Surrogate-model predictions

Within ML-predicted r2SCAN+rVV10, cubic LaAlO<sub>3</sub>(110) with a hexagonal TaSi<sub>2</sub>(10-10) overlayer (remark: this method failed a lab check: work of separation) is found to have an interface separation energy of 2.03 J/m2.